ML-r2SCAN+U gives NiGa2O4 (Cc) (at 300 K) a lattice thermal conductivity along the c axis of 19.2 W/m·K.